P-3m1 BaMg2As2(0001) on F-43m GaSb(110)
functional: ML-r2SCAN+rVV10 with HSE06 band edges
valence-band edge of BaMg2As2 above that of GaSb: -0.67 eV